Estimates, from a fitted model

For each compound: ML-estimated highest phonon frequency [cm⁻¹]; ML-estimated heat of formation [eV/at.]; ML-estimated bulk modulus B [GPa]; ML-estimated thermal conductivity [W/(m K)]; ML-estimated average volume per atom [Å³/atom]
Bi1 Na3 O3, 570, -1.56, 37.3, 1.79, 15.90
Mg2TeF2, 392, -2.64, 61, 3.33, 17.01
Ce1 Na8 O6, 476, -2.01, 58, 3.56, 14.18
La1 Rh1 S3, 359, -1.49, 98, 2.40, 19.59
Bi2 Cl6 Si1 Te2, 511, -0.89, 21.6, 0.462, 30.4
Bi0.75P0.25, 228, 0.02, 36.7, 6.5, 30.5
GaSb₀.₈₁Bi₀.₁₉, 231, -0.17, 58, 6.4, 28.9
K1.99Na0.01O2, 772, -1.29, 35.8, 1.58, 19.04
Br6 Ho1 Na3, 209, -1.98, 16.3, 0.72, 30.4
Rb5 S3, 207, -1.19, 19.5, 1.04, 35.2
Br1 Cu1 Se2, 220, -0.29, 27.7, 1.53, 25.2
Ba5 Co6 O19 Ta2, 744, -2.37, 112, 2.10, 13.29
Ba3 Cu1 Ge1 O9 W1, 866, -2.56, 116, 2.14, 13.80
Hf0.69Zr0.31SiO4, 1029, -3.54, 239, 9.5, 10.91
HfRh0.25Ru0.75Si, 404, -1.00, 200, 9.9, 15.59
Ag1 Cs1 N2, 1525, 0.14, 20.3, 1.32, 24.4
Ca1 O3 Sc1, 669, -3.33, 140, 5.5, 12.41
Cr1 O7 P1 W1 (space group P1̄, #2), 1248, -2.34, 79, 3.78, 12.80
Nd4 O12 Zr3, 735, -3.84, 161, 2.21, 13.88
Rb8H24Bi4Si, 1930, -0.16, 12.7, 1.01, 18.87
Nd3 O6 Tb1, 570, -3.76, 140, 2.86, 15.97
Ga2 O5 Rb4, 668, -1.94, 48.5, 1.53, 18.73
Ge4Ti5, 376, -0.73, 141, 3.66, 16.01
Mg4P2O9 (space group P-3c1), 1109, -3.06, 110, 5.3, 10.88